Output of a DFT surrogate (not first-principles results):

an ML model of a dielectric-dependent hybrid with spin–orbit coupling gives the β-Al₀.₅In₀.₂₅Ga₁.₂₅O₃–β-AlInₓGa₁₋ₓO₃ (x = 0.25) heterointerface, pseudomorphic on β-Al₁.₂₅In₀.₅Ga₀.₂₅O₃(010) (remark: this method failed a lab check) a CBO (second layer − the first layer) of 0.4 eV.